Surrogate-model predictions

HfZrO4 [Pc], In_Hf-Sr_Zr complex, an ordered alloy by ML-estimated HSE06 -> defect-pair binding energy for In_Hf(-1) + Sr_Zr(0) → In_Hf–Sr_Zr(-1) 0.42 eV
silicon, Cl_i-Fe_i complex by estimated HSE06 (remark: shallow levels aren't counted) -> +1/0 level, VBM-referenced 0.98 eV
polar orthorhombic HfO2, interstitial Be next to interstitial H by ML-HSE06 -> pair binding energy (Be_i(-2) + H_i(-1) → Be_i–H_i(-3)) 0.34 eV
fluorite CaF2, complex of Mg substituting for Ca and Na occupying one Ca site at nearest-neighbour separation by ML-HSE06 (remark: shallow levels aren't counted) -> thermodynamic charge transition level (0/-1) from the valence band 1.46 eV
zinc-blende GaAs [F-43m], As vacancy beside Se on the As site by estimated HSE06 -> binding energy evaluated at the conduction band's bottom 0.55 eV
θ-Al2O3, Ge in interstitial configuration in the +2 charge state by ML-estimated r2SCAN -> kinetic barrier to long-range diffusion 0.95 eV
wurtzite AlN [P63mc], complex of substitutional Mn on the Al sublattice and a V_N vacancy by ML-predicted HSE06 -> binding energy (attraction positive) for Mn_Al(-1) + v_N(+1) → Mn_Al–v_N(0) 1.52 eV
quartz-type GeO2, Hf replacing a Ge atom beside Cd in place of one Ge atom by ML-predicted HSE06 (remark: shallow levels aren't counted) -> thermodynamic -1/-2 level above the valence band 2.77 eV
zinc-blende GaP [F-43m], nearest-neighbor pair of Te substituting for P and Te on the P site by ML-estimated HSE06 -> binding energy (positive if they attract) (Fermi level at the valence band's top) -0.41 eV
litharge-type SnO, Na on Sn's site next to interstitial F by estimated HSE06 (remark: shallow levels aren't counted) -> -1/-2 transition level relative to the CBM (downward) 0.19 eV
YF3, interstitially diffusing As carrying total charge +3, orthorhombic by ML-r2SCAN -> migration barrier 1.77 eV
β-Ga2O3, oxygen vacancy beside a P_Ga substitution by ML-HSE06 (remark: shallow levels aren't counted) -> (+2/0) level measured from the valence band maximum 3.49 eV
monoclinic ZrO2, 1NN complex of the La-on-Zr substitution with Sb at a site normally held by Zr by ML-predicted HSE06 -> Fermi-level-dependent binding energy at mid-gap 0.42 eV
bulk hexagonal BN, Ta at a site normally held by B adjacent to the C interstitial by ML-estimated HSE06 -> binding energy for E_F pinned at the valence band's top -1.25 eV
rock-salt MgO, interstitial Nb, q = +3 by estimated HSE06 -> energy barrier for diffusion (excluding formation) 2.02 eV
2H-WSe2, complex of S occupying one Se site and one Ti atom in place of a host W atom at nearest-neighbour separation by ML-estimated HSE06 -> fixed-charge binding energy for S_Se(0) + Ti_W(0) → S_Se–Ti_W(0) 0.16 eV
rhombohedral perovskite LaAlO3, Sr replacing La complexed with an interstitial vanadium atom by ML-HSE06 hybrid DFT -> E_bind (Fermi level at the conduction band minimum, energy released on pairing) 0.08 eV
α-quartz SiO2, complex of cadmium in place of one silicon atom and interstitial hydrogen by ML-estimated HSE06 (remark: shallow levels aren't counted) -> 0/-1 level relative to the VBM 1.7 eV
wurtzite GaN, F on N's site next to interstitial Be by ML-predicted HSE06 -> fixed-charge binding energy for F_N(+2) + Be_i(+2) → F_N–Be_i(+4) -1.8 eV
zinc-blende ZnSe, 1NN complex of an interstitial Na atom with La at a site normally held by Zn by ML-predicted HSE06 (remark: shallow levels aren't counted) -> energy of the +2/0 transition below the conduction band bottom 0.08 eV
4H-SiC [P63mc], K_Si substitution paired with the C vacancy by ML-HSE06 (remark: shallow levels aren't counted) -> +1/0 thermodynamic level below the CBM 2.23 eV
anatase TiO2, vacancy-assisted Zn on Ti sites (with V_Ti) [-4] by ML-estimated r2SCAN -> migration barrier 2.27 eV
CuAu-I ordered InGaAs2 [P-4m2], Sr occupying one In site as a nearest neighbour of an extra H atom between lattice sites, an ordered alloy by surrogate HSE06 -> neutral binding energy 1.23 eV
zinc-blende ZnS, single S vacancy paired with an extra Fe atom between lattice sites at nearest-neighbour distance by surrogate HSE06 (remark: shallow levels aren't counted) -> +1/0 ionization level above the VBM 2.01 eV